Values estimated by a neural network for materials that may not exist:

La4Ir3Ge in Pmm2
functional: ML-DFT (r2SCAN)
shear modulus: 18.8 GPa

cubic CaO6Sr2W
functional: ML-DFT (r2SCAN)
shear modulus: 61 GPa

Cd2Ti3Nb(PO4)6 in R3
functional: ML-r2SCAN+U
shear modulus: 46.6 GPa

CuSe5Si5Zr6 in Fd-3m
functional: ML-r2SCAN+rVV10
shear modulus: 70 GPa

NiPt5 in P-62m
functional: ML-DFT (r2SCAN)
shear modulus: 55 GPa

AlN2Zr4 in Cmcm
functional: ML-r2SCAN+rVV10
shear modulus: 102 GPa

Pd5Pt2Zn4 in C2/m
functional: ML-DFT (r2SCAN)
shear modulus: 52 GPa

MgMn2O24P6Ti3 in R3
functional: ML-hybrid DFT (HSE06)
shear modulus: 59 GPa

LiNa3Pu2S6 in C2/m
functional: ML-DFT (r2SCAN)
shear modulus: 24.3 GPa

Ir3LuNi2 in P6/mmm
functional: ML-DFT (r2SCAN)
shear modulus: 105 GPa

Ca4Ga2NbO12Ta in P2_1/m
functional: ML-DFT (r2SCAN)
shear modulus: 96 GPa

AgPdY in Cmcm
functional: ML-DFT (r2SCAN)
shear modulus: 29.3 GPa